# Approximate values from a learned model for known or invented materials (not calculations)

| formula | symmetry | functional | remark | top optical phonon [cm-1] |
|---|---|---|---|---|
| LiErGeO4 | Pnma | ML-r2SCAN meta-GGA | without LO-TO splitting | 849 |
| SrRh2Sb | R-3m | ML-r2SCAN meta-GGA | without LO-TO splitting | 222 |
| RbTi<sub>2</sub>TeMoP<sub>3</sub>O<sub>18</sub> | Cc | ML-r2SCAN meta-GGA | without LO-TO splitting | 1193 |
| Mg2GeSnSb4 | Pmn21 | ML-HSE06 hybrid DFT | without LO-TO splitting | 272 |
| strontium manganese fluoride (Sr<sub>4</sub>MnF<sub>10</sub>) | R-3m | ML-PBEsol+U | without LO-TO splitting | 367 |
| radium zinc oxide (RaZn<sub>3</sub>O<sub>4</sub>) | P2/c | ML-r2SCAN meta-GGA | without LO-TO splitting | 621 |
| NbCu<sub>3</sub>Pd<sub>3</sub>AgO<sub>12</sub> | R3 | ML-r2SCANh | without LO-TO splitting | 696 |
| silver cobalt fluoride (AgCo<sub>2</sub>F<sub>6</sub>) | P-1 | ML-r2SCAN+U | without LO-TO splitting | 456 |